Approximate values from a learned model for real and hypothetical materials

formula, method, remark, estimated Tauc bandgap Eg [eV]
amorphous Al59Si24B17 oxynitride with 25% N, ML-r2SCAN with HSE06's shift, a learned potential made the glass; this method failed a lab check, 5.41